The following values are all machine-learning estimates of the named functional's results, rather than calculations or measurements. Some random noise has been added.

Turning to Mg on Ti's site next to interstitial B in anatase TiO2 (I41/amd), the ML-predicted HSE06 complex binding energy (positive if bound) for neutral defects amounts to 4.70 eV.
The ML-predicted HSE06 value of the Eb for neutral defects (positive if bound) for lithium substituting for aluminum complexed with oxygen substituting for nitrogen (LiAl–ON) in wurtzite aluminum nitride (P63mc) is 4.9 eV.
Within the ML-predicted r2SCAN approximation, the segregation energy (dopant energy at the best interface site minus that inside the semiconductor) for a single W interstitial located at the Ge(111)/TaSi<sub>2</sub> (CrSi2 type) boundary (remark: an idealized interface) takes the value -3.8 eV.
As for the Pt(111)/La<sub>2</sub>O<sub>3</sub>(0001) junction incorporating N at a coverage of 0.38 ML (remark: not checked against measurements), the interfacial work of separation with ML-predicted r2SCAN comes out at 0.76 J m⁻².
For C54-type TiSi<sub>2</sub>(001) covered first with a sheet density of 7.3e14 O atoms per cm² and then with Sb(0001) (remark: not checked against measurements), ML-predicted r2SCAN gives the relaxed work of separation as 0.0 J m⁻².
ML-predicted HSE06 | a fluorine interstitial neighboring fluorine replacing arsenic (Fᵢ–F_As) in cubic gallium arsenide | binding energy (positive if they attract) (between neutral defects) | 3.2 eV
In the ML-predicted HSE06 description of a single Au interstitial added to the dopant-decorated vacancy NV in diamond cubic silicon, the trap binding energy (last interstitial only, all species neutral, positive if trapped) is about 5.2 eV.
The ML-predicted r2SCAN functional places the best-site segregation energy (interface minus semiconductor interior) for B on a host lattice site at the interface that Ge(110) forms with VSi<sub>2</sub> (CrSi2 type) (remark: an idealized interface) at -0.1 eV.
Our ML-predicted r²SCAN+rVV10 estimate of the relaxed adhesion energy (work per area to split the interface, minimized over which surface keeps the impurity) for the Cu(001)/4H-type SiC(11-20) junction incorporating F at 1/2 monolayer coverage (remark: this method failed its lab check) is 1.6 J m⁻².
If you need the E_b for neutral pair from neutral constituents (energy cost of separating the pair) for Sb on Ge's site next to Se on O's site in alpha-quartz GeO2 (P3121), ML-predicted HSE06 gives -0.1 eV.
Turning to the Va(Ge)-Si(Ge) complex in quartz-type GeO2, the ML-predicted HSE06 association energy (neutral pair from neutral constituents, positive = bound) amounts to 1.8 eV.
The entry for yttrium on a lattice site paired with carbon on a lattice site in diamond cubic Si (Fd-3m) records the ML-predicted HSE06 Eb for neutral defects (energy cost of separating the pair) as 1.6 eV.
For the Al_i defect attached to a vacancy with three Mg on neighbouring lattice sites in diamond cubic Si (Fd-3m), the ML-predicted HSE06 interstitial trapping energy (energy before capture minus energy after, neutral charge states throughout) is about 3.4 eV.
